compound & functional & valence-band offset (BAs minus NiBr$_{2}$) [eV] \\
\hline
BAs(110)/NiBr$_{2}$(0001) heterostructure & ML-r²SCAN+rVV10 with HSE06 band edges & 1.67 \\